Surrogate-model predictions

{"formula": "MoO2(−101) covered by In(101)", "xc": "estimated r²SCAN+rVV10", "remark": "this method has passed no lab check, and failed one on pairs that react", "work of separation W_sep [J/m^2]": 0.75}